Surrogate-model predictions

compound & symmetry & system & theory & result \\
\hline
zinc-blende AlAs & - & Ru_i [+4] & surrogate HSE06 & migration barrier 2.12 eV \\
SiC & - & Si-site Bi with an adjacent Si vacancy in the +1 charge state, 3C & ML-r2SCAN & activation energy for migration 6.47 eV \\
ZrO2 & P42/nmc & +2 state of Zn(i), tetragonal & ML-HSE06 & migration barrier 1.77 eV \\
bixbyite Sc2O3 & - & interstitial Pt atom with charge +2 & ML-r2SCAN & energy barrier for diffusion (excluding formation) 1.78 eV \\
zinc-blende CdTe & - & Mn(i) carrying total charge +2 & ML-predicted r2SCAN & migration barrier 0.58 eV \\
SiGe & F-43m & B migration by the interstitial mechanism, ordered zinc-blende, charge 0 & ML-predicted r2SCAN & activation energy for migration 0.74 eV \\
LaAlO3 & - & interstitial Hf atom in the +4 charge state, rhombohedral & ML-estimated r2SCAN & migration barrier 2.9 eV \\
polar orthorhombic HfO₂ & - & vanadium hopping between interstitial positions, +3 charge state & estimated HSE06 & migration barrier 2.61 eV \\